Surrogate-model predictions

According to ML-r2SCAN, Cl$_{i}$ migration in corundum alumina (+3 charge state) has a migration barrier of 2.63 eV.
According to surrogate r2SCAN, diffusion of silicon-site cobalt via silicon vacancies in orthorhombic nickel monosilicide has a migration barrier of 1.78 eV.
According to ML-predicted HSE06, Ge$_{i}$ migration in zircon-type hafnium silicate (-2 charge state) has a migration barrier of 0.78 eV.
According to ML-HSE06, diffusion of calcium-site silicon via calcium vacancies in fluorite-type calcium fluoride (neutral) has a migration barrier of 2.01 eV.
At the ML-predicted r2SCAN level, As$_{i}$ migration in monoclinic zirconia (+1 charge state) shows a migration barrier of 2.68 eV.
At the estimated HSE06 level, Au migration by the interstitial mechanism in LiTaO3 (R3c) (rhombohedral, charge -1) shows a migration barrier of 0.97 eV.
At the ML-estimated r2SCAN level, As migration by the vacancy mechanism in TiO2 (P42/mnm) (rutile, on Ti's site, paired with a vacancy of Ti, charge -3) shows a migration barrier of 1.8 eV.
According to ML-r2SCAN, diffusion of oxygen-site sulfur via oxygen vacancies in zircon-type ZrSiO$_{4}$ (+2 charge state) has a migration barrier of 2.45 eV.